Crystal & Functional & Interface energy [J/m²] \\
\hline
HfPt3 on 4H-SiC(000-1) & ML-r²SCAN & 1.41 \\
YGa$_2$/BeTe(001) stack & ML-r²SCAN & -0.03 \\
TiSi$_2$/O-terminated diamond(001) stack & ML-r²SCAN & -3.87 \\
PtBi$_2$/GaN(0001) stack & ML-r²SCAN & 1.71 \\